orthorhombic MgGd2O4 (Pnma, orthorhombic) was studied in ML-r2SCAN, where its B0 equals 110 GPa.
ThSnO3 (P63mc) was studied in ML-r2SCAN, where its B0 equals 49.5 GPa.